Machine-learning estimates, not calculations

Si2N2O (disilicon dinitride oxide) (Cmc2_1, no. 36), defect pair of an O antisite on the N site and a F dopant on a N site (ON–FN) | ML-predicted HSE (remark: shallow levels aren't counted) | transition level (-3/-1) above Ev 6.14 eV
α-Al2O3 (R-3c), Sn on Al's site next to interstitial N | ML-estimated HSE (remark: shallow levels aren't counted) | triple donor level (+2/+3) above Ev 0.99 eV
diamond cubic elemental silicon, defect pair of a Pt substitutional and a F substitutional (PtSi–FSi) | estimated HSE (remark: shallow levels aren't counted) | donor level (0/+1) above Ev 0.63 eV
ZnTe (F-43m), Mg migration by the interstitial mechanism, zinc-blende, charge +2 | ML-predicted HSE | migration barrier 0.85 eV